Estimates for ideal, clean interfaces

{"formula": "cubic Nb₃Pt(110)/face-centered cubic Pt(110) interface", "xc": "surrogate r²SCAN+rVV10", "work of separation [J/m²]": 5.73}